Estimated by a model fitted to DFT

We ran ML-predicted r2SCAN+rVV10 on Cu3Au-type HfIr3 (100)/AlB2-type ThNi2 (10-10) and found that its work of separation is 5.9 J/m². When Fm-3m LaH2(111) on I41/amd Sn(101) is calculated with ML-predicted r2SCAN+rVV10, the work of separation is 1.5 J/m². When P31c Si3N4(10-10) on R-3m Sr3V2O8(01-12) is calculated with ML-predicted r2SCAN+rVV10, the work of separation is 2.6 J/m². When Im-3m Mo(110) on R-3m KYS2(0001) is calculated with ML-predicted r2SCAN+rVV10 (remark: this method failed a lab check: work of separation), the work of separation is 0.3 J/m². When body-centered cubic Nb (110)/hexagonal Hf5Si3 (10-11) is calculated with ML-predicted r2SCAN+rVV10, the work of separation is 3.8 J/m². We ran ML-predicted r2SCAN+rVV10 on Nb (110) on Ga2O3 (0001) (corundum type) (remark: this method failed a lab check: a work of adhesion's change between two substrates) and found that its work of separation is 1.9 J/m². We ran ML-predicted r2SCAN+rVV10 on cubic YPt3 (111)/tetragonal VNi3 (112) and found that its work of separation is 4 J/m². We ran ML-predicted r2SCAN+rVV10 on fluorite-type PtIn2 (110)/orthorhombic CaTiO3 (100) (remark: this method failed a lab check: work of separation) and found that its work of separation is 0.7 J/m². We ran ML-predicted r2SCAN+rVV10 on tetragonal Cr5B3 (001)/trigonal SrSb2O6 (10-12) (remark: this method failed a lab check: work of separation) and found that its work of separation is 3 J/m². We ran ML-predicted r2SCAN+rVV10 on orthorhombic SiS2 (010)/cubic LiBr (100) and found that its work of separation is 0.3 J/m². When monoclinic Ni3Sn4 (100)/trigonal Ge2As2Te5 (0001) is calculated with ML-predicted r2SCAN+rVV10 (remark: this method failed a lab check: work of separation), the work of separation is 1.2 J/m². When cubic V3Si (100)/orthorhombic Ti9Se2 (010) is calculated with ML-predicted r2SCAN+rVV10, the work of separation is 3.2 J/m². We ran ML-predicted r2SCAN+rVV10 on hexagonal MoN (11-20)/cubic RhSi (111) and found that its work of separation is 3.5 J/m². We ran ML-predicted r2SCAN+rVV10 on I-42d AgAlTe2(101) on F-43m CdTe(110) and found that its work of separation is 0.3 J/m². When body-centered cubic Nb (100)/hexagonal LiO (10-12) is calculated with ML-predicted r2SCAN+rVV10 (remark: this method failed a lab check: work of separation), the work of separation is 7.5 J/m². We ran ML-predicted r2SCAN+rVV10 on Nb (110) on anti-rutile-type Ti2N (101) (remark: this method has passed no lab check, and failed one on pairs that react) and found that its work of separation is 3.6 J/m². We ran ML-predicted r2SCAN+rVV10 on Sb(0001) on C(110) (diamond structure) (remark: this method failed its lab check) and found that its work of separation is 1.8 J/m². We ran ML-predicted r2SCAN+rVV10 on bcc Cs (110)/α-Ga (100) and found that its work of separation is 0.9 J/m². We ran ML-predicted r2SCAN+rVV10 on K2NiF4-type Ba2ZrS4 (001)/sillenite-type Bi12SiO20 (100) and found that its work of separation is 0.7 J/m². When hexagonal LaGa2 (10-12)/cubic Fe (110) is calculated with ML-predicted r2SCAN+rVV10, the work of separation is 2.6 J/m². When face-centered cubic Th (100)/HfO2 (010) (Pbca) is calculated with ML-predicted r2SCAN+rVV10 (remark: this method failed a lab check: work of separation), the work of separation is 2.6 J/m². When tetragonal Fe2B (001)/cubic Mo3Ge (100) is calculated with ML-predicted r2SCAN+rVV10, the work of separation is 4.7 J/m². We ran ML-predicted r2SCAN+rVV10 on NaCl-type InTe (111)/rhombohedral KLaO2 (0001) (remark: this method failed a lab check: work of separation) and found that its work of separation is 0.4 J/m². When Ca(001) on WO2(100) (tugarinovite structure) is calculated with ML-predicted r2SCAN+rVV10 (remark: this method has passed no lab check, and failed one on pairs that react), the work of separation is 2.2 J/m².